Properties predicted by machine learning for possibly hypothetical materials:

Calculations on SrAg2InGe (Imm2) with ML-DFT (r2SCAN) yield an interband ε2 (1 eV) of 13.6.